| formula | symmetry | theory | smallest principal Drude plasma energy ħω_p [eV] |
|---|---|---|---|
| Sr2Pd3Ge | R-3m | ML-r2SCAN | 3.65 |